* HfN₆Ta₂Zr (space group No. 20): ML-DFT (r2SCAN) orientation-averaged linear expansion coefficient α(300 K) 6.2 ppm/K
* Al₄Fe₃Zr₂ (space group No. 164): ML-r2SCAN, quasi-harmonic to first order r²SCAN orientation-averaged coefficient of linear thermal expansion at 300 K 10.5 ppm/K
* AlHf₂N (space group No. 194): ML-DFT (r2SCAN) orientation-averaged linear expansion coefficient α(300 K) 7.1 ppm/K
* Ba6Y6Sn3Ir3N7 (space group P4/mmm): ML-r2SCAN, quasi-harmonic to first order r²SCAN orientation-averaged coefficient of linear thermal expansion at 300 K 10.5 ppm/K
* Pd₄Si₄Ti₅ (space group No. 156): ML-r2SCAN, quasi-harmonic to first order r²SCAN orientation-averaged coefficient of linear thermal expansion at 300 K 9.0 ppm/K
* BaCaSc4Al4 (space group P4/mbm): ML-r2SCAN, quasi-harmonic to first order r²SCAN orientation-averaged coefficient of linear thermal expansion at 300 K 12.8 ppm/K
* AsO₄Y (space group No. 14): ML-r2SCAN, quasi-harmonic to first order r²SCAN orientation-averaged coefficient of linear thermal expansion at 300 K 7.0 ppm/K
* KO₃Ta (space group No. 161): ML-DFT (r2SCAN) orientation-averaged linear expansion coefficient α(300 K) 10.3 ppm/K
* Bi₂Nb₂P₅Si₄Ti₆ (space group No. 99): ML-r2SCAN, quasi-harmonic to first order r²SCAN orientation-averaged coefficient of linear thermal expansion at 300 K 9.3 ppm/K
* MgNb₇Se₁₂ (space group No. 6): ML-r2SCAN, quasi-harmonic to first order r²SCAN orientation-averaged coefficient of linear thermal expansion at 300 K 10.5 ppm/K
* AuBi₃Ga₆O₁₅ (space group No. 4): ML-DFT (r2SCAN) orientation-averaged linear expansion coefficient α(300 K) 6.4 ppm/K
* BCdIr₃ (space group No. 221): ML-r2SCAN, quasi-harmonic to first order r²SCAN orientation-averaged coefficient of linear thermal expansion at 300 K 8.1 ppm/K